All values below are estimates from a machine-learned model of what the named method would give, not calculations or measurements. Some random noise has been added.

For Al(001) in contact with MgB₂(10-11) (aluminium diboride structure) across an interface containing 13.3 atoms/nm² of oxygen (remark: not checked against measurements), the relaxed adhesion energy (work per area to split the interface, minimized over which surface keeps the impurity) expected from ML-predicted DFT (r2SCAN) is 0.3 J/m².
Next is H on Si's site next to interstitial Li in diamond cubic Si (Fd-3m), where ML-predicted hybrid DFT (HSE06) puts the pair binding energy (neutral pair from neutral constituents, > 0 is attractive) at about 1.7 eV.
For reference, the ML-predicted DFT (r2SCAN) dopant segregation energy (best interface site relative to the semiconductor interior, negative if the interface is preferred) for the Zn_i defect at an interface site in the LaRh₃ (relaxed from COD 1539391)/Si(111) stack (remark: an idealized interface) is -2.3 eV.
Within ML-predicted hybrid DFT (HSE06), the complex binding energy (positive means attraction) for neutral defects for the Li-C pair (Li_{i}–C_{i}) in Ge (germanium) comes to 1.1 eV.
With exchange and correlation described by ML-predicted hybrid DFT (HSE06), the total binding energy (energy released on assembling the neutral cluster from isolated neutral defects) for the vacancy-dopant cluster BeSb3V in Si is about 6.3 eV.
Based on ML-predicted hybrid DFT (HSE06), the complex binding energy for neutral defects (> 0 is attractive) for a gold–tungsten defect pair (Au_Si–Wᵢ) in diamond cubic Si is estimated at about 1.4 eV.
The ML-predicted DFT (r2SCAN) value of the energy of segregation (dopant at the optimal interface site minus dopant in the semiconductor) for the Mg_Ge substitutional defect at the Ge(001) face beneath a layer of Ni₃Ge (remark: an idealized interface) is -2.1 eV.
ML-predicted hybrid DFT (HSE06) | gold in an interstitial position neighboring hydrogen in an interstitial position in wurtzite beryllium monoxide | binding energy (positive if they attract) (between neutral defects) | about 4.3 eV
Entry for the Al(111)/MoSi₂(101) (molybdenum disilicide structure) interface after the addition of zirconium at a coverage of 0.75 ML (remark: not checked against measurements): ML-predicted DFT (r2SCAN) relaxed interfacial work of separation = 2.9 J/m².
In ML-predicted hybrid DFT (HSE06), the binding energy of the complex (energy cost of separating the pair) for neutral defects associated with Au_Ga–Zr_i in CuAu-I ordered In0.5Ga0.5As (ordered mixed crystal) is 1.8 eV.
The segregation energy (minimum dopant energy over interface sites minus its energy within the semiconductor) that ML-predicted DFT (r2SCAN) assigns to a single hafnium interstitial at the interface of La₅Si₃ on Ge(111) (remark: an idealized interface) is -2.1 eV.
For the segregation energy per atom (most stable interface position minus a position inside the semiconductor) for substitutional tin at the interface of IrGe on Ge(110) (remark: an idealized interface), the ML-predicted DFT (r2SCAN) value is about -0.54 eV.
Using ML-predicted hybrid DFT (HSE06), we find that the binding energy (positive if they attract) (between neutral defects) for a pair made of an interstitial Li atom and an interstitial Ru atom in Si is 1.1 eV.
Evaluating the energy of segregation (dopant at the optimal interface site minus dopant in the semiconductor) for the ruthenium interstitial where WGe₂ meets Si(001) (remark: an idealized interface) with ML-predicted DFT (r2SCAN) gives -1.8 eV.
The entry for the complex formed by a Li interstitial and a Ti interstitial in elemental silicon records the ML-predicted hybrid DFT (HSE06) binding energy (positive if they attract) (between neutral defects) as 1.2 eV.
The ML-predicted hybrid DFT (HSE06) number for the binding energy Eb (neutral pair from neutral constituents, isolated defects minus complex) of a complex of a Sn-on-Si substitution and a Fe-on-Ge substitution in zincblende SiGe (F-43m, ordered mixed crystal) is about 0.0 eV.
ML-predicted hybrid DFT (HSE06) | a vacancy of Zr next to interstitial Fe in monoclinic ZrO2 (P21/c) | binding energy (positive if they attract) (between neutral defects) | 9.0 eV
With ML-predicted r²SCAN+rVV10, the relaxed separation work for In(101) on ZrC(001) (rock salt structure) with sulfur at an areal density of 7.2 nm^-2 where the two meet (remark: this method has passed no lab check, and failed one on pairs that react) is 0.55 J/m².
